Machine-learning estimates, not calculations

beta-Si3N4, Nb at a site normally held by Si directly beside substitutional B on the Si site | ML-predicted HSE06 | complex binding energy for total charge -2 -0.15 eV
wurtzite GaN, interstitial O paired with the Hf_Ga substitutional defect at nearest-neighbour distance | ML-estimated HSE06 | binding energy (positive if they attract) (between neutral defects) 1.28 eV
InGaZnO4 [P2/m], single Sr atom replacing Ga with Li occupying one In site as its nearest neighbour, an ordered alloy | ML-estimated HSE06 | binding energy of the pair in charge state -3 -0.41 eV
β-Ga2O3, substitutional Cu on the Ga sublattice beside Al in place of one Ga atom | ML-predicted HSE06 | binding energy in the neutral charge state 0.05 eV
c-Si, complex of a C atom occupying a Si site and interstitial Si | ML-estimated HSE06 | complex binding energy, C_Si(0) + Si_i(-1) → C_Si–Si_i(-1) 1.48 eV
h-BN, complex of substitutional Nb on the B sublattice and a V_B vacancy | ML-predicted HSE06 | complex binding energy for total charge 0 3.99 eV
rutile GeO2 [P42/mnm], nearest-neighbour configuration of the O vacancy and La occupying one Ge site | ML-estimated HSE06 | binding energy of the neutral pair 3.27 eV
monoclinic HfO2 [P21/c], As_O-Mg_Hf complex | ML-HSE06 | complex binding energy for total charge -3 -0.19 eV
alpha-quartz SiO2, nitrogen atom at an interstitial site paired with interstitial oxygen | ML-HSE06 | binding energy (positive if they attract) (N_i(+1) + O_i(0) → N_i–O_i(+1)) 2.35 eV
monoclinic ZrO2 [P21/c], B on Zr's site next to Ca on Zr's site | estimated HSE06 | binding energy (positive if they attract) (between neutral defects) 1.45 eV
rutile SnO2, nearest-neighbor pair of a Cr interstitial and Ta at a Sn site | ML-HSE06 | charge-neutral pair binding energy 0.32 eV
diamond-cubic Ge, 1NN complex of Si at a site normally held by Ge with a single Cl atom replacing Ge | ML-estimated HSE06 | binding energy (positive if they attract) (Cl_Ge(+3) + Si_Ge(0) → Cl_Ge–Si_Ge(+3)) -0.01 eV
Hf0.5Zr0.5O2 in hafnia's polar orthorhombic form, with Hf and Zr in alternate (001) planes, Sr on Hf's site next to a vacancy of Zr | surrogate HSE06 | binding energy with pair and constituents neutral 1.81 eV
zinc-blende GaAs, interstitial O beside Si in place of one Ga atom | surrogate HSE06 | reaction energy gain for Si_Ga(+1) + O_i(0) → Si_Ga–O_i(+1) 0.32 eV
2H-MoS2 [P63/mmc], P on the Mo site next to a H atom at an interstitial site | ML-HSE06 | fixed-charge binding energy for P_Mo(-1) + H_i(+1) → P_Mo–H_i(0) 1.44 eV
B4 ZnO, interstitial Mn atom and Cu substituting for Zn side by side | surrogate HSE06 | binding energy (positive if they attract) (Fermi level at the conduction band's bottom) 1.19 eV